Rough figures, taken from calculations and perturbed at random

monoclinic HfO2, Mg on Hf's site next to Sr on Hf's site by approximate HSE06 (remark: the host may rearrange around Mg_Hf–Sr_Hf(0); the host may rearrange around Sr_Hf(0)) → fixed-charge binding energy (q = 0) 1.3 eV
θ-Al2O3, first-neighbour pair formed by one N atom in place of a host O atom and Mg on the Al sublattice by approximate HSE06 → energy released by the reaction Mg_Al(-1) + N_O(+2) → Mg_Al–N_O(+1) 1.15 eV
β-Ga2O3, Ge atom occupying a Ga site next to an O_i interstitial by approximate HSE06 → binding energy of the complex formed via Ge_Ga(+1) + O_i(0) → Ge_Ga–O_i(+1) 0.3 eV